Estimated by a model fitted to DFT

With ML-estimated HSE06, we obtain for the Mn_i–Ca_Hf center in monoclinic hafnium oxide (remark: shallow levels aren't counted) a trap level Et − Ev (-2/-1) of 4 eV.

With ML-HSE06, we obtain for the N_C–K_Si center in 4H-silicon carbide (remark: shallow levels aren't counted) a trap level Et − Ev (+1/+2) of 0.11 eV.